1. C5H6N3FrO7 in P21/m: ML-r2SCAN+rVV10 me* 6.6 m₀